Calculated results with some random noise added

Calculations on a complex of Si replacing a Ga atom and a vacancy on the As site in zinc-blende GaAs with approximate HSE06 (remark: Si_Ga–v_As can rearrange into a lower defect; v_As can rearrange into a lower defect) yield a Fermi-level-dependent binding energy at the valence band's top of -0.49 eV.
With approximate HSE06, we obtain for a complex of Si substituting for Zr and Mg on the Zr sublattice at nearest-neighbour separation in monoclinic ZrO2 (remark: the host may rearrange around Mg_Zr–Si_Zr(0)) a charge-neutral pair binding energy of 1.49 eV.
With approximate HSE06, we obtain for a complex of B at a Si site and C in place of one Si atom in 4H-SiC a complex binding energy with E_F at the valence band's top of 0.7 eV.
Calculations on Ge on Ga's site next to Zn on Ga's site in wurtzite GaN with approximate HSE06 yield a neutral complex dissociation energy of 3.8 eV.
Calculations on Be on Al's site next to C on N's site in wurtzite AlN (P63mc) with approximate HSE06 yield an energy lowering upon pairing, Be_Al(0) + C_N(0) → Be_Al–C_N(0) of 1.12 eV.
Calculations on H at an interstitial site and one S atom in place of a host O atom on neighbouring sites in alpha-quartz SiO2 (P3221) with approximate HSE06 (remark: the host may rearrange around S_O–H_i(+2)) yield a binding energy of the complex formed via S_O(+1) + H_i(+1) → S_O–H_i(+2) of -1.09 eV.
Calculations on a complex of N substituting for O and Zr at an Al site in alpha-Al2O3 (R-3c) with approximate HSE06 yield an energy gain upon N_O(0) + Zr_Al(+1) → N_O–Zr_Al(+1) of 0.21 eV.
With approximate HSE06, we obtain for Cl on the S site paired with F replacing a S atom in 2H-MoS2 (P63/mmc) (remark: Cl_S–F_S(+2) has its parts in two layers) a binding energy (positive if they attract) (Cl_S(+1) + F_S(+1) → Cl_S–F_S(+2)) of -0.15 eV.
Calculations on Y on Hf's site next to interstitial H in monoclinic HfO2 (P21/c) with approximate HSE06 yield a pair binding energy at total charge +1 of -0.1 eV.